Machine-learning estimates, not calculations

surrogate r²SCAN+rVV10 predicts that a hexagonal YB2(10-10)/orthorhombic Ni3B(001) junction has a work of separation W_sep of 5.29 J m⁻².
surrogate r²SCAN+rVV10 gives a cubic LuMg(110)/tetragonal FePt(001) junction a work of separation W_sep of 3.98 J m⁻².
surrogate r²SCAN+rVV10 gives a hexagonal Pt2Ge(10-11)/cubic Ni3Ge(100) junction a work of separation W_sep of 4.16 J m⁻².
surrogate r²SCAN+rVV10 predicts that a cubic ZrIr3(100)/cubic ScF3(100) junction (remark: this method failed a lab check: work of separation) has a work of separation W_sep of 0.96 J m⁻².
surrogate r²SCAN+rVV10 gives a trigonal ZrS2(0001)/rhombohedral SrNiF6(10-10) junction a work of separation W_sep of 0.24 J m⁻².
surrogate r²SCAN+rVV10 predicts that In(101) on IrO2(101) (rutile structure) (remark: this method has passed no lab check, and failed one on pairs that react) has a work of separation W_sep of 2.32 J m⁻².
surrogate r²SCAN+rVV10 gives P4/mmm FePd(101) on Pm-3n W(111) a work of separation W_sep of 4.49 J m⁻².
surrogate r²SCAN+rVV10 gives an orthorhombic NbB(010)/hexagonal Cr2AlC(0001) junction a work of separation W_sep of 4.94 J m⁻².
surrogate r²SCAN+rVV10 predicts that a hexagonal V2AlC(0001)/cubic AlSb(111)A junction (remark: this method failed a lab check: work of separation) has a work of separation W_sep of 2.97 J m⁻².
surrogate r²SCAN+rVV10 predicts that a cubic ScS(100)/monoclinic GdNbO4(010) junction (remark: this method failed a lab check: work of separation) has a work of separation W_sep of 1.67 J m⁻².
surrogate r²SCAN+rVV10 gives a cubic Nb3Sn(110)/cubic HfIr3(110) junction a work of separation W_sep of 6.37 J m⁻².
surrogate r²SCAN+rVV10 predicts that a cubic ScPtSb(110)/cubic La2Hf2O7(110) junction has a work of separation W_sep of 0.9 J m⁻².